Estimates, from a fitted model

ML-estimated Debye temperature θ_D [kelvins]
Ga2Pd3: 287
CuRh2Se3.69Te0.31: 193
orthorhombic AsHfPd (Pnma): 250
CoInP: 351
Ge2P2Sr: 345
Cr0.79Fe1.21As: 347
AgSb2Sr: 218
YGe6Pt6: 230
hexagonal CaNiOS (P6_3mc): 344
hexagonal Li0.88Ta3O0.71Cs3.29 (P6_3/mcm): 109
AsCoP: 563
Ge6HfRu6: 384
P63mc LuAlBr: 218
Mo4Ni2Te8: 185
Al4Se3: 316
Ag2LaTe2: 167
GeOsTi: 360
YCoGe2: 321
B4Ho2Re4Si2Tb: 369
Ta0.8W0.2Se2: 202
hexagonal AsAuSr (P6_3/mmc): 228
CoK2Se2: 185
Hf2ZrNiP4Pd3: 329
cubic TiAs0.907N0.0281 (Fm-3m): 413
AgCaF7Zr: 314
YNi2Ga4: 368
orthorhombic CoRuSi (Ima2): 437
Cmcm InTe3: 144
R-3c Ba3ZnPtO6: 322
hexagonal HgSi (P-6m2): 163
Sr0.54LaBa0.46NiO4: 371
ErMo2Os3: 296